Learned estimates of DFT results for real and hypothetical materials.

P-3m1 PtSe2(0001) on I4/mmm SnF4(001) / ML-r2SCAN+rVV10 (remark: this method failed a lab check) / work per unit area to separate the interface into two free surfaces: 0.22 J m-2
I4/mmm La2BiO2(103) on I41/amd TbPO4(110) / ML-r2SCAN+rVV10 (remark: this method failed a lab check) / work per unit area to separate the interface into two free surfaces: 0.92 J m-2
film of hexagonal cadmium sulfide (11-20) on cubic V3Ge(100) / ML-r2SCAN+rVV10 (remark: this method failed a lab check) / work per unit area to separate the interface into two free surfaces: 2.23 J m-2
film of rhombohedral cadmium chloride (0001) on fcc copper(111), lattice match 2 / ML-r2SCAN+rVV10 (remark: this method failed a lab check) / work per unit area to separate the interface into two free surfaces: 0.47 J m-2
film of rhombohedral molybdenum diboride (10-11) on tetragonal tungsten trioxide (001) / ML-r2SCAN+rVV10 (remark: this method failed a lab check) / work per unit area to separate the interface into two free surfaces: 1.68 J m-2
film of cubic sodium bromide (100) on trigonal magnesium bromide (0001) / ML-r2SCAN+rVV10 (remark: this method failed a lab check) / work per unit area to separate the interface into two free surfaces: 0.17 J m-2
film of D0a Cu3Al(001) on cubic TiIr3(110) / ML-r2SCAN+rVV10 (remark: this method failed a lab check) / work per unit area to separate the interface into two free surfaces: 4.35 J m-2
Pnma LaInO3(100) on Fm-3m CaF2(110) / ML-r2SCAN+rVV10 (remark: this method failed a lab check) / work per unit area to separate the interface into two free surfaces: 1.05 J m-2